Estimates from a network trained on simulations for possibly hypothetical materials (not calculations):

Calculations on Ra2RuSn3O8 in P4/mmm with ML-r2SCAN+U yield a minimum lattice thermal conductivity of 1.0 W m⁻¹ K⁻¹.
Calculations on CdFeGaO4 in Imma with ML-r2SCAN+U yield a speed of sound (longitudinal) of 6.4 km/s.
With ML-DFT (r2SCAN), we obtain for Hf3Cu2B4 in C2/m an elastic modulus c12 of 120 GPa.
With ML-DFT (r2SCAN), we obtain for SiCa7 in Fm-3m a reflectance (λ = 450 nm) of 49 %.